Values estimated by a neural network for known or invented materials:

Calculations on In(101) deposited on KCl(001) with ML-r2SCAN+rVV10 with HSE06 band edges yield a Schottky barrier height for electrons of 2.7 eV.